## Pd3PtTe6 in P-62m
ML-r2SCAN+rVV10 results
electrical resistivity times electron MFP: 17.2 ×10⁻¹⁶ Ω m²

## Ti3WC in Cmcm, No. 63
ML-r²SCAN results
electrical resistivity times electron MFP: 14.2 ×10⁻¹⁶ Ω m²

## Ni4Rh7Ir in P-1, No. 2
ML-r²SCAN results
electrical resistivity times electron MFP: 8.2 ×10⁻¹⁶ Ω m²

## BaPd2Ge in I41/amd, No. 141
ML-r2SCAN+rVV10 results
electrical resistivity times electron MFP: 23.5 ×10⁻¹⁶ Ω m²

## Sr2GaCuSi3Pt in Amm2, No. 38
ML-r²SCAN results
electrical resistivity times electron MFP: 18.6 ×10⁻¹⁶ Ω m²

## SrRh2H2 in P-3m1, No. 164
ML-r²SCAN results
electrical resistivity times electron MFP: 15.0 ×10⁻¹⁶ Ω m²

## Al2Ag3B6 in Cmmm, No. 65
ML-r²SCAN results
electrical resistivity times electron MFP: 16.6 ×10⁻¹⁶ Ω m²

## Ti4Cu15Al in P4/mmm, No. 123
ML-r²SCAN results
electrical resistivity times electron MFP: 14.5 ×10⁻¹⁶ Ω m²

## YZnNb2 in Fm-3m, No. 225
ML-r²SCAN results
electrical resistivity times electron MFP: 11.1 ×10⁻¹⁶ Ω m²

## Mg11Ga10Ni6Ir4Pt in Cmmm, No. 65
ML-r²SCAN results
electrical resistivity times electron MFP: 16.4 ×10⁻¹⁶ Ω m²

## Ti2Co2In in Immm, No. 71
ML-r²SCAN results
electrical resistivity times electron MFP: 18.5 ×10⁻¹⁶ Ω m²

## Sr2CoIn2 in C2/m
ML-r²SCAN results
electrical resistivity times electron MFP: 34.3 ×10⁻¹⁶ Ω m²